Estimates for ideal, clean interfaces

Crystal & Functional & Remark & Result \\
\hline
cubic KZnF3 (100)/rhombohedral La4Ti3O12 (0001) & estimated r2SCAN+rVV10 & - & interface separation energy 1.07 J m⁻² \\
cubic BaNbO3 (110)/α-Co2Si (001) & estimated r2SCAN+rVV10 & - & interface separation energy 1.54 J m⁻² \\
Ca(001) on TiSi2(001) (C54 structure) & estimated r2SCAN+rVV10 & this method has passed no lab check, and failed one on pairs that react & work of interfacial separation per unit area 1.72 J m⁻² \\
tetragonal Pt2Si (101)/trigonal TiS2 (0001) & estimated r2SCAN+rVV10 & this method failed a lab check: work of separation & interface separation energy 1.09 J m⁻² \\
bct In (001)/orthorhombic CrB (111) & estimated r2SCAN+rVV10 & - & interface separation energy 1.97 J m⁻² \\
C11b TaNi2 (001)/tetragonal CoSn2 (110) & estimated r2SCAN+rVV10 & - & interface separation energy 3.1 J m⁻² \\
hexagonal YSi2 (10-10)/monoclinic As2Te3 (100) & estimated r2SCAN+rVV10 & this method failed a lab check: work of separation & interface separation energy 0.41 J m⁻² \\
hexagonal Sm (0001)/body-centered cubic W (110) & estimated r2SCAN+rVV10 & - & interface separation energy 3.49 J m⁻² \\
cubic V3Sb (100)/cubic SrSe (100) & estimated r2SCAN+rVV10 & this method failed a lab check: work of separation & interface separation energy 1.01 J m⁻² \\
Fm-3m Rh2P(111) on P6/mmm LaGa2(10-11) & estimated r2SCAN+rVV10 & - & interface separation energy 2.39 J m⁻² \\
tetragonal BaZrN2 (001)/tetragonal Pb2ZrTiO6 (110) [perovskite (100)] & estimated r2SCAN+rVV10 & - & interface separation energy 2.86 J m⁻² \\
body-centered cubic Ta (110)/orthorhombic YSi (001) & estimated r2SCAN+rVV10 & - & interface separation energy 3.02 J m⁻² \\
film of In (101) on GeO2 (100) (rutile type) & estimated r2SCAN+rVV10 & this method failed a lab check: a work of adhesion's change between two substrates & work of interfacial separation per unit area 0.52 J m⁻² \\
cubic HgF2 (100)/rhombohedral NaN3 (01-12) & estimated r2SCAN+rVV10 & - & interface separation energy 0.71 J m⁻² \\
orthorhombic YCuS2 (100)/cubic C (111) & estimated r2SCAN+rVV10 & - & interface separation energy 1.99 J m⁻² \\
trigonal Ta2C (0001)/orthorhombic LaScO3 (100) & estimated r2SCAN+rVV10 & this method failed a lab check: work of separation & interface separation energy 2.09 J m⁻² \\